ML-r2SCAN+rVV10 with HSE06 band edges gives Be vacancy in BeSiSb2 (Pna21) (in the growth that favours it most) (remark: further charges may be stable) a formation energy with Fermi level at valence band top (charge +2) of 2.66 eV.
ML-r2SCAN with HSE06 band edges gives Yb incorporated on the Mg sublattice in MgSiN2 (magnesium silicon nitride) (Pna21, #33) (optimal growth conditions for forming the defect) (remark: further charges may be stable) a formation energy with Fermi level at valence band top (charge +2) of -1.18 eV.
ML-r2SCAN+rVV10 with HSE06 band edges predicts that a missing O atom in InORbSe (Cc, #9) (optimal growth conditions for forming the defect) (remark: further charges may be stable) has a formation energy with Fermi level at valence band top (charge +2) of -1.06 eV.
ML-r2SCAN with HSE06 band edges gives N incorporated on the O sublattice in LiO2Pr (P21/c, #14) (optimal growth conditions for forming the defect) (remark: further charges may be stable) a formation energy with Fermi level at valence band top (charge +2) of -0.83 eV.
ML-r2SCAN with HSE06 band edges predicts that Mg on Lu's site in LuVO4 (C2/c) (in the growth that favours it most) (remark: further charges may be stable) has a formation energy with Fermi level at valence band top (charge +2) of 0.98 eV.
ML-r2SCAN with HSE06 band edges gives a missing N atom in Sr2NCl (strontium nitride chloride) (Fd-3m, #227) (optimal growth conditions for forming the defect) (remark: further charges may be stable) a formation energy with Fermi level at valence band top (charge +2) of -2.27 eV.
ML-r2SCAN with HSE06 band edges gives interstitial O in SnSi3O8 (P3221) (in the growth that favours it most) (remark: further charges may be stable) a formation energy with Fermi level at valence band top (charge +2) of 1.60 eV.
ML-r2SCAN with HSE06 band edges predicts that Sb on Nd's site in NdNiSb (F-43m) (in the growth that favours it most) (remark: further charges may be stable) has a formation energy with Fermi level at valence band top (charge +2) of 1.28 eV.